Throughout this document, values are a machine-learned model's estimates of what the named functional would produce, not calculations or measurements. Some random noise has been added.

System: one vanadium atom in an interstitial position attached to a vacancy whose nearest neighbours include four P in silicon; functional: ML-estimated HSE06; trapping energy (energy released when the neutral cluster binds one more neutral interstitial): 2.0 eV.
Note that the ML-estimated HSE06 total association energy (energy released when the vacancy and all dopants come together, all species neutral) for the In2Be2V complex in Si is about 6.3 eV.
Within the ML-estimated HSE06 approximation, the neutral-state binding energy for the nearest-neighbour pair of a single Y atom replacing Cu and a single Cr atom replacing Cu in cuprite Cu2O takes the value 1.0 eV.
The ML-estimated HSE06 result for the binding energy (neutral pair relative to its separate neutral parts, positive if bound) of Ge with Ag on the Ge sublattice sitting right next to Mo occupying one Ge site is about 0.5 eV.
Q: What is the ML-estimated HSE06 pair stabilization energy (energy saved by combining two neutral defects into a neutral complex) for SiGe, ordered as zinc blende (the real alloy is random) containing the Na interstitial and Cu occupying one Ge site as nearest neighbours? A: about 1.10 eV.
In ML-estimated r2SCAN+rVV10, the work of separation (relaxed separated slabs minus the joined interface, per unit area, with the impurity on its preferred side) associated with Bi(0001)/wurtzite-type ZnO(10-10) with 2.43 ML of P between film and substrate (remark: this method failed a lab check: a work of adhesion's change between two substrates) is 0.6 J/m2.
Question: For one Sb atom in place of a host O atom next to substitutional Ca on the Ti site in SrTiO3, what is the binding energy (drop in energy from two distant neutral defects to one neutral pair) in ML-estimated HSE06? Answer: 1.91 eV.
